Estimates, from a fitted model

Columns: ML-estimated high-frequency permittivity; ML-estimated heat of formation [eV per atom]; ML-estimated thermal conductivity [W m⁻¹ K⁻¹]; ML-estimated band gap E_g [eV]; ML-estimated compression modulus [GPa]
CrKGe3S2Se6 | 6.1 -0.60 0.78 1.71 23.2
Ca2ZnSb2 | 10.9 -0.86 1.44 0.71 43.0
NbSe2H | 10.9 -0.86 12.9 1.99 48.0
Ge2Bi2Te4Se | 32.5 -0.27 0.55 0.39 40.8
W4Fe4Rb2O19 | 3.94 -2.07 2.93 2.13 54
Ni3SrGe4O12 | 3.60 -1.94 2.96 3.51 156
NaSmCdSe2.7S0.3 | 5.9 -1.48 0.97 2.32 39.2
HgP4S12Sn2Te | 6.6 -0.35 0.97 1.92 21.2
Co0.83V0.155Se0.7S1.3 | 13.5 -0.54 3.72 0.42 103
As2O5Sr2 | 3.39 -2.37 1.89 3.75 48.6
Tm2C2O7 | 3.15 -2.77 2.55 6.39 122
Ga2SrGeAs4 | 11.0 -0.50 2.50 1.09 53
FeO10P2Zr2 (P21/c, #14) | 3.26 -2.96 2.87 3.14 107
ZnKPO3 | 2.65 -2.24 1.70 5.49 43.8
thallium tribromide (TlBr3) | 4.88 -0.58 0.433 2.18 12.7
Hg0.97Ba0.03O | 5.4 -0.54 1.81 2.23 49.7
Pt8.17Pd0.83S8 | 12.4 -0.41 10.9 1.05 139
Fe4ErP12 | 19.7 -0.56 7.7 0.23 154
Yb2Ge2Te7 | 11.9 -0.71 0.70 0.42 33.2
PrAgP4O12 | 2.76 -2.54 1.38 5.31 63